{"formula": "MoTe₂(0001) (P6₃/mmc) on a SrS₂(001) (I4/mcm) substrate, fit 3", "xc": "ML-r2SCAN+rVV10 with HSE06 band edges", "valence band offset ΔE_v (positive if lower in SrS₂) [eV]": 1.05}
{"formula": "ZnO(112̄0) (P6₃mc) on a NiPS₃(001) (C2/m) substrate", "xc": "ML-r2SCAN+rVV10 with HSE06 band edges", "valence band offset ΔE_v (positive if lower in NiPS₃) [eV]": 0.19}
{"formula": "NaCl(100) (Fm3̄m) on an AlSb(110) (F4̄3m) substrate", "xc": "ML-r2SCAN+rVV10 with HSE06 band edges", "valence band offset ΔE_v (positive if lower in AlSb) [eV]": -4.09}
{"formula": "NaScO₂(0001) (R3̄m) on a CuGaS₂(101) (I4̄2d) substrate", "xc": "ML-r2SCAN+rVV10 with HSE06 band edges", "valence band offset ΔE_v (positive if lower in CuGaS₂) [eV]": 0.96}
{"formula": "R3m MoS2(0001) on Fm-3m LiI(110), fit 2", "xc": "ML-r2SCAN+rVV10 with HSE06 band edges", "valence band offset ΔE_v (positive if lower in LiI) [eV]": 0.50}
{"formula": "Sr₄As₂O(101) (I4/mmm) on an AlInP₂(100) (P4̄m2) [zincblende (110)] substrate", "xc": "ML-r2SCAN+rVV10 with HSE06 band edges", "valence band offset ΔE_v (positive if lower in AlInP₂) [eV]": 0.51}
{"formula": "InP(110) (F4̄3m) on a Cu₂CdGeTe₄(110) (I4̄2m) substrate", "xc": "ML-r2SCAN+rVV10 with HSE06 band edges", "valence band offset ΔE_v (positive if lower in Cu₂CdGeTe₄) [eV]": -0.52}
{"formula": "SiO₂(101̄0) (P3₂21) on an AgBSe₂(103) (I4̄2d) substrate", "xc": "ML-r2SCAN+rVV10 with HSE06 band edges", "valence band offset ΔE_v (positive if lower in AgBSe₂) [eV]": -3.69}
{"formula": "Ge₄As₂Te₇(0001) (R3̄m) on a Ba₂ZrO₄(001) (I4/mmm) substrate", "xc": "ML-r2SCAN+rVV10 with HSE06 band edges", "valence band offset ΔE_v (positive if lower in Ba₂ZrO₄) [eV]": 1.01}
{"formula": "InNbO₄(010) (P2/c) on a Ca₃AsN(100) (Pnma) substrate", "xc": "ML-r2SCAN+rVV10 with HSE06 band edges", "valence band offset ΔE_v (positive if lower in Ca₃AsN) [eV]": -3.71}
{"formula": "Pnma LaYO3(100) on F-43m SiC(100)", "xc": "ML-r2SCAN+rVV10 with HSE06 band edges", "valence band offset ΔE_v (positive if lower in SiC) [eV]": -2.34}
{"formula": "Cmce Ba5Sb4(100) on Fd-3m Si(110), fit 2", "xc": "ML-r2SCAN+rVV10 with HSE06 band edges", "valence band offset ΔE_v (positive if lower in Si) [eV]": 0.05}
{"formula": "Bi₂O₂Se(101) (I4/mmm) on an AgAlS₂(110) (I4̄2d) substrate", "xc": "ML-r2SCAN+rVV10 with HSE06 band edges", "valence band offset ΔE_v (positive if lower in AgAlS₂) [eV]": 0.16}
{"formula": "AgCuS(110) (Cmcm) on a Ba₂CaWO₆(101) (I4/m) substrate, fit 3", "xc": "ML-r2SCAN+rVV10 with HSE06 band edges", "valence band offset ΔE_v (positive if lower in Ba₂CaWO₆) [eV]": 1.95}
{"formula": "Pnma LaInO3(001) on F-43m BeSe(100)", "xc": "ML-r2SCAN+rVV10 with HSE06 band edges", "valence band offset ΔE_v (positive if lower in BeSe) [eV]": -2.12}
{"formula": "SrZnO₂(001) (Pnma) on a BaTiO₃(110) (P4mm) substrate, fit 2", "xc": "ML-r2SCAN+rVV10 with HSE06 band edges", "valence band offset ΔE_v (positive if lower in BaTiO₃) [eV]": 0.27}
{"formula": "CaI₂(0001) (P3̄m1) on a CuScO₂(101̄0) (P6₃/mmc) substrate", "xc": "ML-r2SCAN+rVV10 with HSE06 band edges", "valence band offset ΔE_v (positive if lower in CuScO₂) [eV]": -1.20}
{"formula": "K₂PtCl₄(201) (P4/mmm) on an AgCl(110) (Fm3̄m) substrate", "xc": "ML-r2SCAN+rVV10 with HSE06 band edges", "valence band offset ΔE_v (positive if lower in AgCl) [eV]": -0.48}
{"formula": "GaP(110) (F4̄3m) on an AgAlTe₂(110) (I4̄2d) substrate", "xc": "ML-r2SCAN+rVV10 with HSE06 band edges", "valence band offset ΔE_v (positive if lower in AgAlTe₂) [eV]": -0.06}
{"formula": "I-42d ZnSnP2(110) on I4/mmm Tb2O2Te(101)", "xc": "ML-r2SCAN+rVV10 with HSE06 band edges", "remark": "4f levels left out", "valence band offset ΔE_v (positive if lower in Tb₂O₂Te) [eV]": -0.47}
{"formula": "Y₃TaO₇(110) (C222₁) on an InAs(110) (F4̄3m) substrate", "xc": "ML-r2SCAN+rVV10 with HSE06 band edges", "valence band offset ΔE_v (positive if lower in InAs) [eV]": -2.77}
{"formula": "Fdd2 PdF4(010) on P42/mnm FeF2(101)", "xc": "ML-r2SCAN+rVV10 with HSE06 band edges", "valence band offset ΔE_v (positive if lower in FeF₂) [eV]": -0.94}
{"formula": "AgGaS₂(101) (I4̄2d) on a Si(111) (Fd3̄m) substrate", "xc": "ML-r2SCAN+rVV10 with HSE06 band edges", "valence band offset ΔE_v (positive if lower in Si) [eV]": -1.00}
{"formula": "BaZrO₃(100) (Pm3̄m) on a BaZrO₃(100) (Pm3̄m) substrate, fit 2", "xc": "ML-r2SCAN+rVV10 with HSE06 band edges", "valence band offset ΔE_v (positive if lower in the substrate) [eV]": 0.03}